Ni5Sn4 (space group P63/mcm), Sn and Ni on each other's sites, charge: 0 by ML-r²SCAN => site-exchange energy for two neighboring atoms 2.14 eV
AsBGeO6 (space group Cc, monoclinic) by ML-HSE06 => estimated electronic band gap 5.75 eV
BeNiHfS4 (beryllium nickel hafnium sulfide) (space group R-3m, rhombohedral), (01-15) facet by ML-r2SCAN+rVV10 => surface energy per unit area 0.71 J m-2
Sc0.7Y0.25La0.05O0.91N0.39 glass by ML-r²SCAN (remark: a learned potential made the glass) => per-atom formation energy -2.80 eV atom⁻¹
Cl46Fr14MgPd7Ti (space group Fm-3m, cubic) by ML-r2SCAN+rVV10 => electron band mass 1.69 mₑ
C8H18N2S (space group P-1, triclinic) by ML-r²SCAN => modulus of elasticity in shear 4.53 GPa
AsCuSiZr (space group P4/nmm, tetragonal) by ML-r²SCAN => compression modulus 134 GPa
P-6m2 MoC(10-10) on R-3m BaSiF6(10-10) by ML-r2SCAN+rVV10 with HSE06 band edges (remark: this method failed a lab check) => barrier height ΦBn 5.04 eV
Ta-Ir compound Ta4Ir5 (space group I4/m, tetragonal), (001) facet by ML-RPBE => ΔE_OH* (RPBE) -1.01 eV
AsHgLiO4 (space group C2, monoclinic) by ML-r²SCAN => estimated electronic band gap 2.30 eV
Bi2FSe4Y (space group P4/mmm, tetragonal), interstitial hydrogen by ML-r2SCAN with HSE06 band edges (remark: further charges may be stable) => (1+/0) thermodynamic transition level above the valence band edge 1.04 eV
K4HgSb2 (potassium mercury antimonide) (space group R-3m, rhombohedral), (0001) facet, from the bulk band edges by ML-r2SCAN+rVV10 => IP 2.82 eV
InAs/In0.8125Ga0.1875As0.6875P0.3125 heterojunction (substrate: AlAs0.9375P0.0625(001)) by ML-HSE06 with spin–orbit coupling (remark: this method failed a lab check) => band offset VBM(first layer) − VBM(second layer) 0.23 eV
TiO(NO3)2 (space group P-421c) by ML-r2SCAN+rVV10 => effective mass (holes) 8.7 mₑ
Zr-terminated ZrB2(0001) (aluminium diboride structure) covered by In(101) by ML-r2SCAN+rVV10 (remark: this method failed a lab check) => interfacial work of separation 3.03 J m-2
TiAl7 (space group P4/mmm) by ML-r²SCAN => resistivity ρ at 300 K 16.3 μΩ·cm
CoMo6Se8 (cobalt molybdenum selenide) (space group R-3, rhombohedral) by ML-r2SCAN+rVV10 => compression modulus 70 GPa
CaNi3O4 (calcium nickel oxide) (space group Cmcm, orthorhombic) by ML-HSE06 => estimated electronic band gap 3.36 eV
Cu-Ta compound Cu2Ta5 (space group P63/mmc, hexagonal), (0001) facet by ML-r²SCAN => H adsorption energy (r2SCAN) -1.05 eV
Nd-La-Ir compound NdLaIr (space group P4/nmm, tetragonal), (001) facet by ML-r²SCAN => surface energy per unit area 0.58 J m-2
β-Al0.5In0.25Ga1.25O3/β-AlGaO3 heterojunction (substrate: β-Al0.75Ga1.25O3(−201)) by an ML model of a dielectric-dependent hybrid with spin–orbit coupling (remark: this method failed a lab check) => band offset VBM(first layer) − VBM(second layer) 0.42 eV
CsK2CuO2 (cesium potassium copper oxide) (space group I4/mmm, tetragonal) by ML-r2SCAN+U => compression modulus 32.3 GPa
LiMgAlSe3 (space group Cc), (010) surface by ML-r²SCAN => IP 6.34 eV
Hf0.97Si0.03O2 glass by ML-r2SCAN+rVV10 (remark: a learned potential made the glass) => ρ 9.33 g/cm³